These calculated values have been blurred a little, so none is exact

{"formula": "monoclinic hafnia", "case": "pair made of a Sc substitutional on Hf and a Si substitutional on Hf (Sc(Hf)–Si(Hf))", "xc": "approximate HSE06 hybrid DFT", "remark": "the host may rearrange around Sc_Hf–Si_Hf(+1)", "pairing energy for Sc(Hf)⁰ + Si(Hf)⁺ -> (Sc(Hf)–Si(Hf))⁺ (energy released on pairing) [eV]": 0.39}